Properties predicted by machine learning for possibly hypothetical materials (not first-principles results):

a-AlTaYOx (Al:Ta:Y = 55:29:16)
functional: ML-r2SCAN+rVV10
remark: a learned potential made the glass
mass density ρ_m: 5.4 g cm⁻³

amorphous Ir–Cu–Si alloy (78 at.% Ir, 8 at.% Cu and 14 at.% Si)
functional: ML-DFT (r2SCAN)
remark: a learned potential made the glass
mass density ρ_m: 15.8 g cm⁻³